At the ML-r2SCAN+rVV10 level, La3NdAs4O12 [P21/m, No. 11] shows a mean electron mass of 1.64 m_e.
According to ML-r2SCAN+rVV10, IrSbTe4 [P21, No. 4] has a mean electron mass of 0.50 m_e.
At the ML-r2SCAN+U+rVV10 level, CrI3·6H2O [R-3c, No. 167] shows a mean electron mass of 9.5 m_e.
According to ML-r2SCAN+rVV10, KCaFeCl6 [P-31c, No. 163] has a mean electron mass of 37 m_e.
According to ML-r2SCAN+rVV10, Te5H5CdIN6O [P21/c, No. 14] has a mean electron mass of 1.21 m_e.
At the ML-r2SCAN meta-GGA level, Hg2Be9Te9 [P3m1, No. 156] shows a mean electron mass of 0.47 m_e.
According to ML-r2SCAN+rVV10, C4H12N10O8 [P-1, No. 2] has a mean electron mass of 9.0 m_e.
According to ML-r2SCAN+U+rVV10, CdIn2TiF8 [P2/m, No. 10] has a mean electron mass of 3.6 m_e.
At the ML-r2SCAN meta-GGA level, CuHgSnO4 [Imma] shows a mean electron mass of 0.235 m_e.
According to ML-r2SCAN meta-GGA, NaNdMo2O8 [C2/m, No. 12] has a mean electron mass of 3.1 m_e.
At the ML-r2SCAN+rVV10 level, KNa2InBr4 [P2/m, No. 10] shows a mean electron mass of 0.56 m_e.
At the ML-r2SCAN+rVV10 level, GeAs4S7 [P-3m1, No. 164] shows a mean electron mass of 0.251 m_e.